Q: What does ML-r2SCAN give for a Ru5Au5Sr2(001) slab (space group Pmmm, orthorhombic)?
A: The surface formation energy is 1.06 J m-2.

Q: What does ML-r2SCAN give for HfMg4La (space group P4/mmm, tetragonal)?
A: The bulk modulus is 44.1 GPa.

Task: estimate the ML-HSE06 result for Hf5Rb2Cs8O2F30 (space group P-1, triclinic).
Answer: predicted energy gap 5.36 eV

Task: estimate the ML-r2SCAN result for a PtY4TeS2(301) slab (space group P2/m, monoclinic).
Answer: work function Φ 3.06 eV

Task: estimate the ML-r2SCAN+rVV10 result for the orthorhombic perovskite-structured lanthanum indate (100)–platinum(001) interface (remark: this method failed a lab check).
Answer: ideal work of separation 1.88 J m-2

Q: What does ML-HSE06 + SOC give for the In0.0625Al0.1875Ga0.75Sb–In0.4375Al0.5625As0.5625Sb0.4375 heterointerface, strained to InAs (001) (remark: this method failed a lab check)?
A: The hole barrier from In0.0625Al0.1875Ga0.75Sb into In0.4375Al0.5625As0.5625Sb0.4375 is 0.51 eV.

Task: estimate the ML-r2SCAN result for Sn2Ag2La2Ba (space group R-3m, rhombohedral).
Answer: plasma frequency 1.38 eV

Q: What does ML-r2SCAN give for Nb7TaNa8O24 (space group R3, rhombohedral) (remark: without LO-TO splitting)?
A: The highest-frequency Γ mode without LO–TO splitting is 912 cm-1.

Q: What does ML-RPBE give for the (20-1) surface of YRh3O6 (space group C2/m)?
A: The chlorine adsorption energy calculated with the RPBE functional is -0.94 eV.

Q: What does ML-r2SCAN give for largely disordered CaZr on a-HfO2 (remark: a learned potential made the glass)?
A: The W_sep (unrelaxed) is 3.68 J m-2.

Task: estimate the ML-r2SCAN+rVV10 result for SnPtO (space group P4/nmm, tetragonal).
Answer: heat of formation -0.94 eV/atom

Task: estimate the ML-RPBE result for an In3MgLi5(10-10) slab (space group P6_3/mcm, hexagonal).
Answer: nitrogen adsorption energy calculated with the RPBE functional 0.11 eV